However they are worded, all statements below give machine-learned estimates of the named method's results, not calculations or measurements. Some random noise has been added.

For Pd (001) in contact with C-ended WC (0001) across an interface containing fluorine at an areal density of 5.7 nm^-2 (remark: not checked against measurements), estimated r2SCAN gives the work of separation (relaxed separated slabs minus the joined interface, per unit area, with the impurity on its preferred side) as 1.9 J/m2.
Going by estimated HSE06, the complex binding energy (positive if bound) for neutral pair from neutral constituents for Se on C's site next to Ti on Si's site in 3C-SiC (F-43m) should be 0.6 eV.
Note that the estimated r2SCAN best-site segregation energy (interface minus semiconductor interior) for an extra hydrogen atom between lattice sites at the interface between Ru₂Si (Co2Si type) and Ge (110) (remark: an idealized interface) is -1.3 eV.
If you need the binding energy E_b for neutral pair from neutral constituents (isolated defects minus complex) for the Pt–vacancy complex (Pt_i–V_Sc) in cubic scandium sesquioxide (Ia-3, No. 206), estimated HSE06 gives about 8.93 eV.
For chromium at an interstitial site attached to a vacant site bordered by two Sb in substitutional positions in diamond-cubic Ge (Fd-3m) (remark: all defects neutral), estimated HSE06 gives the stepwise interstitial binding energy as about 2.2 eV.
The estimated HSE06 result for the association energy for neutral pair from neutral constituents (positive if bound) of a substitutional sulfur impurity neighboring a substitutional tin impurity in α-germanium is 1.04 eV.
The estimated HSE06 number for the complex binding energy (energy released on pairing) for neutral pair from neutral constituents of the Scᵢ–H_As pair in aluminum arsenide (AlAs) is about 2.14 eV.
This section concerns interstitial Pt next to S at the O position in alpha-quartz silica, whose Eb for neutral pair from neutral constituents (energy released on pairing) in estimated HSE06 is 0.8 eV.
Evaluating the relaxed interfacial work of separation for Au (111) on BaO-ended BaZrO₃ (001) with hydrogen at an areal density of 12.5 nm^-2 where the two meet (remark: this method failed a lab check: a work of adhesion's change between two substrates) with estimated r2SCAN+rVV10 gives about 0.88 J/m2.
